ML-hybrid DFT (HSE06) gives amorphous Al53Y36Si11 oxide (remark: a learned potential made the glass) an estimated gap with tail states of 5.35 eV.

ML-hybrid DFT (HSE06) gives amorphous Mg53As24Y23 oxide (remark: a learned potential made the glass) an estimated gap with tail states of 4.73 eV.

ML-hybrid DFT (HSE06) gives amorphous Se77Ti23 oxide (remark: a learned potential made the glass) an estimated gap with tail states of 3.98 eV.

ML-hybrid DFT (HSE06) predicts that amorphous Si63Ta37 oxynitride with 11% N (remark: a learned potential made the glass) has an estimated gap with tail states of 3.97 eV.